Estimates, from a fitted model

For each compound: ML-estimated lattice constant a [ångströms]; ML-estimated incompressibility [GPa]; ML-estimated total thermal conductivity [W/(m K)]; ML-estimated formation energy [eV/atom]
rhombohedral Br₃N (R3̄, no. 148) is 7.7, 8.1, 1.3, 0.20
K0.08Rb1.92BaPt2C8N8 (P4/mmm) is 7.3, 19.5, 2.0, -0.18
In3As2.15P0.85 (F-43m) is 5.94, 61, 14, -0.32
Ca5In3 (I4/mcm) is 8.8, 32.2, 6.3, -0.45
tetragonal BaFe₂As₁.₇₉P₀.₂₁ (I4/mmm, no. 139) is 3.95, 71, 2.4, -0.65
HgBiO2Cl (I4/mmm) is 4.57, 52, 0.9, -1.02
trigonal GaP₃F₁₈ (P3̄, no. 147) is 8.3, 12.3, 1.5, -2.77
tetragonal CeCu₂.₂Si₀.₄₈Ge₁.₅₂ (I4/mmm, no. 139) is 4.16, 101, 15, -0.55
tetragonal AlBrF (P4/nmm, no. 129) is 5.04, 14.6, 2.5, -2.13
tetragonal PrFe₀.₇Ru₀.₃AsO (P4/nmm, no. 129) is 4.01, 98, 2.7, -1.93
tetragonal ruthenium cobalt oxide Ru₀.₈Co₀.₂O₂ (P4₂/mnm, no. 136) is 5.04, 245, 10, -1.11
tetragonal cerium strontium nickel arsenide CeSr₀.₀₅Ni₁.₆₆₂As₂ (I4/mmm, no. 139) is 4.22, 95, 4.7, -0.93
rhombohedral Sr₂AsI (R3̄m, no. 166) is 4.61, 29.5, 1.7, -1.65
cubic Tl₂SeCl₆ (Fm3̄m, no. 225) is 9.5, 20.3, 0.56, -0.76
cubic LiSi₂Rh (Fm3̄m, no. 225) is 6.8, 134, 20, -0.57
cubic Sm₄RuCd intermetallic (F4̄3m, no. 216) is 14.1, 58, 0.77, -0.30
cubic cerium iron ruthenium phosphide CeFe₃.₂Ru₀.₈P₁₂ (Im3̄, no. 204) is 7.8, 148, 12, -0.65
rhombohedral CeKSO (R3̄m, no. 166) is 4.05, 56, 2.1, -2.68
hexagonal calcium nickel arsenide Ca₄.₅₉Ni₉.₄₁As₇ (P6̄, no. 174) is 6.5, 99, 17, -0.70
trigonal K₃Se₂Br₈ (P3₁21, no. 152) is 9.2, 13.4, 0.51, -1.06
trigonal DyCu₃(ONa)₆Cl₃ (P3̄m1, no. 164) is 4.76, 49.3, 2.4, -1.87
Sn3Ag5 (I4/mcm) is 7.2, 74, 42, -0.03
tetragonal zinc cadmium indium selenide Zn₀.₈Cd₀.₂In₂Se₄ (I4̄, no. 82) is 5.79, 37.6, 2.2, -0.70
Sr2SmReO6 (Fm-3m) is 7.4, 148, 2.3, -2.88
YbY4 (P63/mmc) is 5.60, 33.8, 5.4, -0.03
hexagonal lutetium titanium copper oxide Lu₂Ti₄Cu₆O₁₇ (P6₃/mmc, no. 194) is 6.5, 124, 2.5, -2.38
cubic thulium vanadium copper iodide TmV₄Cu₃I₁₂ (Im3̄, no. 204) is 10.3, 22.7, 0.69, -0.77
KHoO2 (R-3m) is 3.45, 87, 5.4, -3.10
cubic Si₁₀.₆₃Co₀.₉₃₆Ir₁.₄₀₄ (I4̄3m, no. 217) is 8.1, 151, 7.2, -0.26
hexagonal Cu₀.₃Ti₂.₇SiC₂ (P6₃/mmc, no. 194) is 3.12, 183, 19, -0.83
Er4AlRh (F-43m) is 12.5, 75, 1.0, -0.57
rhombohedral Pb₁.₉₅Rh₃.₀₆Ir₀.₀₀₉Co₀.₀₀₁Pt₀.₀₁S₁.₉₇ (R3̄m, no. 166) is 6.17, 96, 5.6, -0.39